These calculated values have been blurred a little, so none is exact

monoclinic HfO2 (P21/c), one Sc atom in place of a host Hf atom in the first coordination shell of a single In atom replacing Hf / approximate HSE06 / binding energy of the complex formed via In_Hf(-1) + Sc_Hf(-1) → In_Hf–Sc_Hf(-2): -0.42 eV
4H-SiC, complex of a P_C substitution and an O_i interstitial / approximate HSE06 / fixed-charge binding energy (q = -1): 0.65 eV